Provenance: each value below was estimated by a machine-learned model emulating the named method, and none was calculated or measured. Some random noise has been added.

Result for the N-on-Si substitution at the interface that Si(100) forms with a-Mg0.8Al0.2O1.1 (remark: an idealized interface; a learned potential made the glass), ML-DFT (r2SCAN) level, segregation energy (negative when the best interface site is more stable than a site inside the semiconductor): about -1.40 eV.
Evaluating the separation energy per unit area (after relaxation, impurity kept on the side that minimizes the energy) for W(110) in contact with PtSi(111) across an interface containing H at an areal density of 9.0 nm^-2 (remark: not checked against measurements) with ML-DFT (r2SCAN) gives about 1.6 J m⁻².
ML-hybrid DFT (HSE06) pair binding energy (positive = bound) for neutral pair from neutral constituents for the Li$_\text{Si}$–In$_\text{Si}$ pair in zinc-blende SiC: about 0.07 eV.
The ML-DFT (r2SCAN) result for the relaxed work of adhesion of Ta(110)/LiYF4(101) with 10.9 atoms/nm² of N between film and substrate (remark: not checked against measurements) is about 0.3 J m⁻².
The ML-hybrid DFT (HSE06) prediction for the E_bind (neutral defects, energy cost of separating the pair) of the chromium-oxygen pair (CrGe–OGe) in zinc-blende Si0.5Ge0.5 (an ordered alloy) is 0.85 eV.
Checked the ML-hybrid DFT (HSE06) pair binding energy (neutral defects, > 0 is attractive) for the Ti-O pair (Ti(i)–O(Se)) in 2H-tungsten(IV) selenide (P6_3/mmc, No. 194) and got about 1.1 eV.
Within ML-DFT (r2SCAN), the work of separation after relaxation for an interface holding 1.3e15 O atoms per square centimetre between CuAu(101) and Ti-terminated TiB2(0001) (remark: not checked against measurements) comes to about 0.40 J m⁻².
The short answer is that the ML-hybrid DFT (HSE06) neutral binding energy (referenced to the two isolated neutral defects, positive if pairing is favoured) for an adsorbed Ni atom and Cr at a site normally held by W side by side in WS2 monolayer is 1.87 eV.
Q: What is the ML-hybrid DFT (HSE06) capture energy (drop in energy on adding one neutral interstitial to the neutral cluster) for the complex formed when the Ni_i defect joins a vacant site bordered by four C in substitutional positions in diamond cubic Si (Fd3̄m)? A: 1.23 eV.
Evaluating the E_bind (isolated defects minus complex) for neutral defects for Ga on Y's site next to N on O's site in cubic Y2O3 (Ia-3) with ML-hybrid DFT (HSE06) gives 0.9 eV.
The ML-r2SCAN+rVV10 prediction for the relaxed separation energy per unit area of MoB2(10-14) covered first with C at 0.25 monolayer coverage and then with Cu(111) (remark: this method has passed no lab check, and failed one on pairs that react) is about 2.9 J m⁻².
Evaluating the work of separation after relaxation for ZnO(10-10) coated with Li(110), with 9.0 atoms of Cr per square nanometre at the boundary (remark: not checked against measurements) with ML-DFT (r2SCAN) gives 1.6 J m⁻².
Here the complex binding energy (sum of the two neutral formation energies minus that of the neutral pair) for an adsorbed H atom captured by a vacancy on the Se sublattice in WSe2 monolayer is given by ML-hybrid DFT (HSE06) as 2.3 eV.
Estimated relaxed work of separation for Pt(001)/SrMoO4(112) with P at a dose of 1.1e15 cm^-2 between film and substrate (remark: this method failed a lab check: a work of adhesion's change between two substrates) (ML-r2SCAN+rVV10): 0.3 J m⁻².
